A fitted model's guesses for materials that may not exist (not simulated directly):

[ML-HSE] Li3SF (space group R3): ε∞ = 3.0
[ML-r2SCAN+U] SrNi2O5 (space group Pmmn), (031) surface: specific surface energy = 0.8 J/m2
[ML-r2SCAN, quasi-harmonic to first order] Sr3Ga4O9 (space group Cmm2): mean linear thermal expansion coefficient at 300 K from r2SCAN = 7 10⁻⁶/K
[ML-r2SCAN+rVV10] Sb2TeSe2 (2L) (remark: this method failed a lab check): reversible work of separation per unit interface area = 0.31 J/m2
[ML-HSE06 with spin–orbit coupling] InAs0.3125P0.6875/Al0.6875Ga0.3125As0.5Sb0.5 interface, pseudomorphic on AlAs0.875Sb0.125(001) (remark: this method failed a lab check): band offset VBM(first layer) − VBM(second layer) = -0.4 eV
[ML-HSE] Sr2InTaO6 (space group C2/m), N_O center (remark: further charges may be stable): transition level ε(1-/0) measured from the VBM = 2.0 eV
[ML-r2SCAN with hybrid band edges] amorphous HoO1.29N0.14 on top of InAs (remark: a learned potential made the glass; this method failed a lab check; 4f levels left out): electron tunneling barrier = 2.9 eV
[an ML model of a dielectric-dependent hybrid with spin–orbit coupling] K0.5Ag0.5TaO3/AgTa0.25Sb0.75O3 on LaGaO3(001) (remark: this method failed a lab check): band offset CBM(second layer) − CBM(first layer) = -1.0 eV
[ML-r2SCAN+rVV10] Mg3Si4O10(OH)2 (2L) (remark: this method failed a lab check): reversible work of separation per unit interface area = 0.25 J/m2
[ML-r2SCAN with HSE06 band edges] cubic perovskite strontium metasilicate, N_O center, growth conditions most conducive to defect formation (remark: further charges may be stable): defect formation energy E^f for a mid-gap Fermi level = 2.2 eV
[ML-r²SCAN] Pd12GaAu3 (space group P4/mmm): estimated band gap = 0.0 eV
[ML-r2SCAN+rVV10] Fm-3m Cu(100) on P-4m2 Ga2AsP(100) [zincblende (110)] (remark: this method failed a lab check): work of separation (WoS) = 1.9 J/m2